Properties predicted by machine learning for possibly hypothetical materials (not simulated directly):

kagome-staircase Ni3V2O8, (120) slab
functional: ML-r2SCAN+U
γ_surf: 1.07 J/m2

amorphous hafnium aluminum oxynitride (Al/(Hf+Al) = 0.41, N/(N+O) = 0.14)
functional: ML-r2SCAN with HSE06's shift
remark: a learned potential made the glass; this method failed a lab check
predicted optical band gap Eg from the Tauc plot: 4.43 eV

AlGaAuCa (Cmc2_1, no. 36), (110) slab
functional: ML-RPBE
RPBE-calculated nitrogen adsorption energy ΔE_N*: -0.38 eV

germanium(IV) oxide (P4_2/mnm, no. 136), N_O
functional: ML-r2SCAN with HSE06 band edges
remark: further charges may be stable
ε(0/-) − Ev: 2.32 eV

GaSb0.25As0.75/Al0.4375Ga0.5625As0.5625P0.4375, strained to GaAs (001)
functional: ML-HSE06 + SOC
remark: this method failed a lab check
CBM of Al0.4375Ga0.5625As0.5625P0.4375 relative to GaAs0.75Sb0.25: 0.14 eV

RhFe8S8 (Fm-3m, no. 225), (111) slab
functional: ML-DFT-r2SCAN
workfunction: 4.86 eV

amorphous Zn0.41Zr0.38W0.13Sn0.08O1.72
functional: ML-r2SCAN+rVV10
remark: a learned potential made the glass
E_form: -2.59 eV/atom

CdLiKP2O7 (Pmc2_1, no. 26)
functional: ML-DFT-r2SCAN
predicted band gap Eg: 4.42 eV

Pt2InP (P-4m2), (102) surface
functional: ML-RPBE
RPBE-calculated nitrogen adsorption energy ΔE_N*: 0.77 eV

Rh(001) deposited on BaO(001)
functional: ML-r2SCAN+rVV10 with HSE06 band edges
n-type SBH: 1.45 eV

SiO3 (C2/c, no. 15), (311) slab
functional: ML-DFT-r2SCAN
ionization potential (IP): 8.06 eV

La2BN3 (P-3m1, no. 164), V_N^0, N-rich
functional: ML-DFT-r2SCAN
defect formation enthalpy ΔHf: 2.74 eV

Hf2Nd6Sr2Te19 (R-3m, no. 166), (10-11) slab
functional: ML-r2SCAN+rVV10
γ_surf: 0.50 J/m2

SrAuSn3 (I4mm), (107) surface
functional: an ML model of the study of adsorption in HSE06+D4 (starting from r2SCAN's structures)
adsorption energy E_ads of COOH calculated using HSE06 with the D4 dispersion correction: -1.07 eV

NbTi4C4N (C2/m, no. 12)
functional: ML-DFT-r2SCAN
formation energy from the elements: -1.15 eV/atom

Ga3KRb (I4/mmm, no. 139), (110) slab
functional: ML-r2SCAN+rVV10
γ_surf: 0.44 J/m2